Estimates, from a fitted model

Columns: ML-estimated bulk modulus B [GPa]; ML-estimated atomic volume [Å³]; ML-estimated formation energy [eV/atom]; ML-estimated room-temperature thermal conductivity [W m⁻¹ K⁻¹]; ML-estimated modulus of elasticity [GPa]
PrMnAsO0.96F0.04 73, 18.6, -2.05, 4.6, 94
SnAs2 51, 23, -0.08, 15, 74
Sr3TiFe0.99Mn0.01O6.76 135, 13.1, -3.00, 2.0, 178
Al1 Sb3 45.6, 28, -0.14, 12, 66
AlHgBi3S7 40.1, 24, -0.50, 0.55, 49.9
Cd1 Te6 23.8, 33, -0.10, 1.3, 34.3
nickel(II) diselenite 42.5, 13.4, -1.00, 3.0, 69
Mn2 Ni1 105, 12.7, -0.13, 25, 170
S2TeO4 18.8, 17.3, -1.04, 1.8, 28.7
BAs0.8P0.2 153, 13.2, -0.27, 280, 304
Ga1 O1 Zr2 154, 15.9, -1.77, 14, 185
C3 Co5 245, 8.9, 0.10, 11, 247
Ag24 Ge136 69, 20, 0.08, 15, 74
Co0.01Cu0.99Ge2P3 88, 19.2, -0.14, 10, 124
Fe4 N3 O8 P1 Si2 118, 12.4, -1.75, 3.8, 129
Zn0.74Ca0.26O 113, 12.9, -2.15, 6.5, 95
Li1 Te3 Ti1 30.6, 26, -0.83, 0.8, 40.3
Nd2 O4 Zn1 131, 14.4, -3.17, 2.8, 151
Ba0.92Ni4Sb3.91Sn8.09 82, 23, -0.33, 19, 105
Al1 Cr1 Ge1 Ni1 141, 13.2, -0.32, 16, 192
In2NbO8Ta 185, 11.9, -2.60, 3.6, 192
Ca1 K2 S6 Si2 25.5, 25, -1.44, 1.2, 36.3
Gd2 Mn1 O4 (Fd-3m) 138, 14.3, -3.31, 3.2, 138
Cl1 F7 Hf1 Sr2 62, 15.2, -3.99, 1.3, 76